Predictions of a model fitted to DFT for real and hypothetical materials:

ML-r2SCAN, quasi-harmonic to first order run on tetragonal lanthanum manganese iron silicide La6Mn2FeSi11 [#86] finished: direction-averaged linear expansion coefficient αL(300 K) computed with the r2SCAN functional = 11.3 ppm/°C